Machine-learning estimates, not calculations

With ML-r2SCAN+rVV10, we obtain for the I4/mcm Fe2B(001)/Fm-3m TiC(100) interface an interfacial work of separation of 4.17 J/m2.

With ML-r2SCAN+rVV10, we obtain for the I-42d CuGaS2(110)/C2/m Zn2V2O7(110) interface an interfacial work of separation of 0.59 J/m2.

With ML-r2SCAN+rVV10, we obtain for P63/mmc ZrNi3(0001) on P63mc BeO(10-10) (remark: this method failed a lab check: work of separation) an interfacial work of separation of 1.92 J/m2.

Calculations on the P2_12_12_1 Rb2S5(001)/Fm-3m Li3Sb(100) interface with ML-r2SCAN+rVV10 yield an interfacial work of separation of 1.02 J/m2.

Calculations on I4/m Nb5Se4(110) on R-3m NaHF2(01-12) with ML-r2SCAN+rVV10 (remark: this method failed a lab check: work of separation) yield an interfacial work of separation of 0.4 J/m2.

With ML-r2SCAN+rVV10, we obtain for the I4/mmm TiAl3(112)/Im-3m Ta(110) interface an interfacial work of separation of 4.02 J/m2.

Calculations on the Pm-3m ScPt3(100)/F-43m InAs(100) interface with ML-r2SCAN+rVV10 (remark: this method failed a lab check: work of separation) yield an interfacial work of separation of 3.04 J/m2.

Calculations on the Fdd2 Y3Ge5(011)/Pnma Nb2C(011) interface with ML-r2SCAN+rVV10 yield an interfacial work of separation of 2.9 J/m2.

With ML-r2SCAN+rVV10, we obtain for the P-31m Ta2N(10-10)/P2_1/c TaON(100) interface (remark: this method failed a lab check: work of separation) an interfacial work of separation of 3.06 J/m2.

Calculations on the P2_13 CoSi(110)/Pm-3m ErMg(110) interface with ML-r2SCAN+rVV10 yield an interfacial work of separation of 3.13 J/m2.

With ML-r2SCAN+rVV10, we obtain for the Pnma GdAlO3(100)/Ia-3 Gd2O3(110) interface an interfacial work of separation of 1.21 J/m2.

With ML-r2SCAN+rVV10, we obtain for the R-3 MgPdF6(0001)/P3_121 GaPO4(0001) interface an interfacial work of separation of 1.74 J/m2.

With ML-r2SCAN+rVV10, we obtain for the Pbcn W2C(101)/Fm-3m Cu(100) interface an interfacial work of separation of 3.56 J/m2.

With ML-r2SCAN+rVV10, we obtain for Pm-3m SmRh(110) on Cmce Ga(111) an interfacial work of separation of 2.45 J/m2.

Calculations on the Fm-3m ZrC(100)/P4_2/mnm Bi2MgO6(110) interface with ML-r2SCAN+rVV10 (remark: this method failed a lab check: work of separation) yield an interfacial work of separation of 5.47 J/m2.

With ML-r2SCAN+rVV10, we obtain for the Pm-3m ScRh3(111)/Fm-3m Ni(100) interface an interfacial work of separation of 4.26 J/m2.

Calculations on the Si3N4(10−10) (β-silicon nitride type)/Ce(001) interface with ML-r2SCAN+rVV10 (remark: this method failed its lab check) yield an interfacial work of separation of 2.56 J/m2.

Calculations on Pm-3m NbIr3(110) on C2/m Nb2Se(100) with ML-r2SCAN+rVV10 yield an interfacial work of separation of 3.64 J/m2.

With ML-r2SCAN+rVV10, we obtain for the Im-3m Nb(100)/I-42m Cu2CdSiTe4(001) interface (remark: this method failed a lab check: work of separation) an interfacial work of separation of 2.25 J/m2.

Calculations on the Fd-3m ZrW2(111)/Imm2 SrSi6N8(010) interface with ML-r2SCAN+rVV10 (remark: this method failed a lab check: work of separation) yield an interfacial work of separation of 3.33 J/m2.

With ML-r2SCAN+rVV10, we obtain for the Fd-3m LiZn(110)/Pm-3m Sr3BiN(110) interface (remark: this method failed a lab check: work of separation) an interfacial work of separation of 0.94 J/m2.

Calculations on the Pm-3n Nb3Sn(111)/P6_3/mmc AuSn(0001) interface with ML-r2SCAN+rVV10 yield an interfacial work of separation of 3.41 J/m2.

Calculations on the P6_3/mmc C(0001)/Cmc2_1 Ag5SbS4(110) interface with ML-r2SCAN+rVV10 (remark: this method failed a lab check: work of separation) yield an interfacial work of separation of 0.3 J/m2.

With ML-r2SCAN+rVV10, we obtain for V(110) on NbB(010) (CrB structure) (remark: this method has passed no lab check, and failed one on pairs that react) an interfacial work of separation of 4.7 J/m2.